ML-DFT (r2SCAN) predicts that the crystalline Al$_{3}$Pt–a-ZrO$_{2}$ interface (remark: a learned potential made the glass) has a rigid work of separation of 2.42 J m⁻². ML-DFT (r2SCAN) gives the crystalline Ti$_{3}$HfN$_{4}$–a-ZrO$_{2}$ interface (remark: a learned potential made the glass) a rigid work of separation of 2.23 J m⁻². ML-DFT (r2SCAN) gives Ga3Pb on amorphous HfO2 (remark: a learned potential made the glass) a rigid work of separation of 0.49 J m⁻². ML-DFT (r2SCAN) predicts that the crystalline ZrC–a-HfSiO$_{4}$ interface (remark: a learned potential made the glass) has a rigid work of separation of 1.32 J m⁻². ML-DFT (r2SCAN) predicts that the largely disordered V$_{3}$Fe–a-HfO$_{2}$ interface (remark: a learned potential made the glass) has a rigid work of separation of 3.64 J m⁻². ML-DFT (r2SCAN) gives crystalline Nb3ZrN4 on amorphous ZrO2 (remark: a learned potential made the glass) a rigid work of separation of 2.32 J m⁻². ML-DFT (r2SCAN) predicts that the crystalline SrNb–a-HfO$_{2}$ interface (remark: a learned potential made the glass) has a rigid work of separation of 2.95 J m⁻². ML-DFT (r2SCAN) gives the crystalline NbTaC$_{2}$–a-HfO$_{2}$ interface, with 2 interfacial O atoms per nm² (remark: a learned potential made the glass) a rigid work of separation of 3.49 J m⁻². ML-DFT (r2SCAN) gives crystalline MoZrN2 on amorphous HfSiO4 with 4.5 O/nm² between them (remark: a learned potential made the glass) a rigid work of separation of 3.24 J m⁻². ML-DFT (r2SCAN) predicts that the MnCo–a-ZrO$_{2}$ interface (remark: a learned potential made the glass) has a rigid work of separation of 2.41 J m⁻². ML-DFT (r2SCAN) gives the NbSi$_{3}$–a-HfO$_{2}$ interface (remark: a learned potential made the glass) a rigid work of separation of 1.71 J m⁻². ML-DFT (r2SCAN) predicts that the W$_{3}$Os–a-ZrO$_{2}$ interface (remark: a learned potential made the glass) has a rigid work of separation of 3.22 J m⁻². ML-DFT (r2SCAN) predicts that the Y$_{3}$Ir–a-HfSiO$_{4}$ interface (remark: a learned potential made the glass) has a rigid work of separation of 2.67 J m⁻². ML-DFT (r2SCAN) gives SrRu on amorphous ZrO2 (remark: a learned potential made the glass) a rigid work of separation of 2.53 J m⁻². ML-DFT (r2SCAN) gives Ta3Rh on amorphous Al2O3 (remark: a learned potential made the glass) a rigid work of separation of 2.78 J m⁻². ML-DFT (r2SCAN) predicts that the AuSr–a-Al$_{2}$O$_{3}$ interface (remark: a learned potential made the glass) has a rigid work of separation of 1.77 J m⁻².